# Values estimated by a neural network for possibly hypothetical materials (not calculations)

ML-DFT-r2SCAN run on Bi6ZrO8(AsO4)2 (space group Cc) finished: minimum lattice thermal conductivity = 0.697 W/(m K)